Estimates, from a fitted model

For each compound: ML-estimated θ_D [K]; ML-estimated room-temperature thermal conductivity [W/(cm K)]; ML-estimated shear modulus [GPa]; ML-estimated hardness H [HV]
GdSn6Mo6 345, 0.058, 78, 516
Co3Mg 370, 0.389, 51, 280
Fe2Ge2O7 502, 0.084, 55, 795
YWC2 475, 0.149, 123, 1800
NbCl3 222, 0.0255, 14.7, 250
La7Ag3 147, 0.0421, 11.5, 120
Nd3NiSb5 237, 0.095, 35.6, 320
Ca3Ir2O7 388, 0.0476, 55, 900
TaFe0.98Mn0.25Te3 174, 0.0148, 20.1, 230
LaEu0.6Fe0.4PO0.85 277, 0.0166, 41.1, 508
SrTi2H2O6 458, 0.0180, 46.0, 582
Nb0.12Zr0.88 218, 0.121, 28.8, 200
Ca4SbPO 366, 0.0178, 39.5, 410
Pr5Pb3Br (No. 193) 176, 0.0257, 26.7, 210
In1.72As0.26S2.4Se0.6 216, 0.0097, 17.3, 180
Na2In2As3 214, 0.0159, 17.2, 200
TaOs 304, 0.368, 115, 420
Ta0.11Mo0.89Si2 718, 0.258, 173, 1200
Nb0.76W0.24 284, 0.68, 52, 230
Ba2C3 194, 0.0256, 13.4, 300
CaN2As2 370, 0.0462, 41.1, 588
IrMg2 312, 0.54, 49.1, 504
K2NiH4(SeO5)2 330, 0.0157, 18.4, 200
EuCu2Si0.78Ge1.22 285, 0.268, 49.0, 470